# Machine-learning estimates for real and hypothetical materials

ML-DFT (PBEsol) run on hexagonal Au₈Pt₇Ba₃ [P6̄2m, no. 189] finished: modulus of rigidity = 42.7 GPa
ML-DFT (r2SCAN) run on orthorhombic Ga₂CoLa [Cmcm, no. 63] finished: modulus of rigidity = 34.7 GPa
ML-r²SCAN+rVV10 run on monoclinic ScTaO₄(111̄)/cubic SrO(100) stack (remark: this method failed a lab check) finished: ideal work of separation = 1.08 J/m2
ML-r²SCAN+rVV10 run on amorphous Te-S-Ga (21 at.% S and 11 at.% Ga, balance Te) (remark: a learned potential made the glass) finished: E-modulus = 21.3 GPa